Q: What does ML-r²SCAN give for the (111) surface of CaPd₈Cu₂₂Zn (P4/mmm, no. 123)?
A: The r²SCAN adsorption energy of H is -0.6 eV.

Q: What does ML-r²SCAN give for the (001) surface of Au₈O₃Ga₄Sn₂Ge₂ (P1, no. 1)?
A: The r²SCAN adsorption energy of O is 1.4 eV.

Q: What does an ML model of the study of adsorption in HSE06 (starting from r2SCAN's structures) give for the (0001) surface of ZnTaN₂ (R3̄m, no. 166)?
A: The ΔE_ads(OH) at the HSE06 level is -0.8 eV.

Q: What does ML-r²SCAN give for the (110) surface of Dy3Lu5Hf2 (P-4m2)?
A: The r²SCAN adsorption energy of H is -1.1 eV.

Q: What does ML-RPBE give for the (101) surface of TaW₂ (P4₂/mmc, no. 131)?
A: The RPBE adsorption energy of H is -0.8 eV.

Q: What does ML-RPBE give for the (10-10) surface of Zr6SiSnC4 (P63/mmc)?
A: The ΔE_ads(OH) at the RPBE level is -1.5 eV.

Task: estimate the ML-BEEF-vdW, on RPBE's structures result for the (001) surface of AgNiSi₂ (P2₁/m, no. 11).
Answer: ΔE_ads of H* (DFT, BEEF-vdW) 0.0 eV

Task: estimate the ML model of the study of adsorption in HSE06+D4 (starting from r2SCAN+rVV10's structures) result for the (010) surface of MgGa2SnN4 (Pc).
Answer: adsorption energy ΔE_S calculated with HSE06+D4 -0.6 eV

Q: What does ML-r²SCAN give for the (010) surface of YSc₃Ir₂ (Pmc2₁, no. 26)?
A: The r²SCAN adsorption energy of O is -3.2 eV.

Q: What does an ML model of the study of adsorption in HSE06+D4 (starting from r2SCAN's structures) give for the (310) surface of Ti4MoTe4 (I4/m)?
A: The adsorption energy ΔE_S calculated with HSE06+D4 is -1.6 eV.

Task: estimate the ML model of the study of adsorption in HSE06+D4 (starting from r2SCAN+rVV10's structures) result for the (0001) surface of TiGaSb₂Se₄ (P6̄2m, no. 189).
Answer: adsorption energy ΔE_O calculated with HSE06+D4 1.3 eV

Task: estimate the ML model of the study of adsorption in HSE06 (starting from r2SCAN's structures) result for the (001) surface of Ag₂LiAsSe₂S₂ (C2, no. 5).
Answer: E_ad of S using HSE06 0.8 eV

Q: What does ML-r²SCAN give for the (100) surface of Al₃Mo₁₅Se₁₉ (P2₁/m, no. 11)?
A: The r²SCAN adsorption energy of S is -0.3 eV.

Q: What does ML-r²SCAN give for the (110) surface of Y₂Nb₄Cr₂Sb₂C₇ (P4mm, no. 99)?
A: The r²SCAN adsorption energy of F is -2.2 eV.

Q: What does ML-RPBE give for the (0001) surface of molybdenum (P6₃/mmc, no. 194)?
A: The ΔE_ads(HCOO) at the RPBE level is -1.9 eV.

Task: estimate the ML model of the study of adsorption in HSE06 (starting from r2SCAN's structures) result for the (101̄3) surface of TaVGaC (P3̄m1, no. 164).
Answer: E_ad of H using HSE06 -1.0 eV